Zn8Te2Se5S (Cc, No. 9), temperature: 300 K; ML-r2SCAN+rVV10; lattice thermal conductivity without isotope scattering 11 W/(m K)
ZnCa3S4 (Pmn21, No. 31), temperature: 300; ML-r2SCAN+rVV10; mean κ_lat at room temperature with no phonon–isotope scattering (r2SCAN phonon BTE) 4 W/(m K)